compound & space group & method & lowest unscreened intraband plasma energy over electric-field directions [eV] \\
\hline
Zr$_{2}$VAl & P4/mmm & ML-r2SCAN meta-GGA & 2.32 \\
ScAuZn$_{2}$In$_{2}$ & P$\bar{3}$m1 & ML-r2SCAN meta-GGA & 4.98 \\
Hf5Mg3 & P4/mmm & ML-r2SCAN meta-GGA & 2.21 \\
YGa$_{2}$Sn & Pmma & ML-r2SCAN meta-GGA & 5.15 \\
BaRh2In2 & C2/m & ML-r2SCAN meta-GGA & 2.45 \\
Sr$_{5}$Al$_{21}$FePt$_{10}$ & Pmmm & ML-r2SCAN meta-GGA & 1.62 \\
Mg$_{3}$Ge$_{2}$N$_{2}$ & P2$_{1}$/m & ML-r2SCAN+rVV10 & 0.63 \\
CaLa$_{2}$In$_{7}$Rh$_{2}$ & P$\bar{6}$2m & ML-r2SCAN meta-GGA & 2.83 \\
La$_{3}$GdZn$_{3}$Ir & Imm2 & ML-r2SCAN meta-GGA & 2.26 \\
La3Ni4N4 & Immm & ML-r2SCAN meta-GGA & 1.08 \\
Zr$_{5}$I$_{2}$P & R32 & ML-r2SCAN meta-GGA & 1.66 \\
La$_{7}$Ta$_{3}$NbIr$_{3}$ & R3m & ML-r2SCAN meta-GGA & 1.90 \\
LaCu$_{6}$Ga$_{6}$ & Immm & ML-r2SCAN meta-GGA & 4.86 \\
Y3Fe7B2 & R-3m & ML-r2SCAN meta-GGA & 1.81 \\
Ca$_{5}$Mn$_{2}$Zn$_{10}$Au$_{6}$ & P31m & ML-r2SCAN meta-GGA & 2.49 \\
RhFe$_{2}$Sn$_{4}$ & C2/m & ML-r2SCAN meta-GGA & 2.48 \\